A fitted model's guesses for real and hypothetical materials.

Task: estimate the ML-r2SCAN+rVV10 result for C15H18NOV (space group P21, monoclinic).
Answer: m_e* 16.2 m₀

Task: estimate the ML-DFT-r2SCAN result for YAsO3 (space group I-42m, tetragonal).
Answer: m_e* 1.03 m₀

Task: estimate the ML-r2SCAN+U result for MgMnTi2S6 (space group C2/c, monoclinic).
Answer: m_e* 1.65 m₀

Q: What does ML-r2SCAN+rVV10 give for Rb5Al3Se7 (space group C2/m, monoclinic)?
A: The m_e* is 0.30 m₀.

Task: estimate the ML-r2SCAN+rVV10 result for C14H13NO4Se (space group P21).
Answer: m_e* 6.9 m₀

Q: What does ML-r2SCAN+rVV10 give for Rb4LaCe3S8 (space group R-3m, rhombohedral)?
A: The m_e* is 2.28 m₀.

Q: What does ML-r2SCAN+rVV10, without spin-orbit coupling, over all directions give for Pb3Hf2O9F2 (space group C2/c, monoclinic)?
A: The m_e* is 0.36 m₀.

Task: estimate the ML-r2SCAN+rVV10 result for Na2WSe4S2 (space group P3m1, trigonal).
Answer: m_e* 0.76 m₀

Q: What does ML-DFT-r2SCAN give for Cs6Sr3Ca2EuI18 (space group P63/m, hexagonal)?
A: The m_e* is 0.60 m₀.

Q: What does ML-r2SCAN+rVV10 give for Fr4KCl5 (space group Immm, orthorhombic)?
A: The m_e* is 0.38 m₀.

Task: estimate the ML-DFT-r2SCAN result for Li2ScSbS4 (space group Imma, orthorhombic).
Answer: m_e* 0.65 m₀

Q: What does ML-r2SCAN+U+rVV10 give for NiHfI6 (space group P-31c, trigonal)?
A: The m_e* is 6.7 m₀.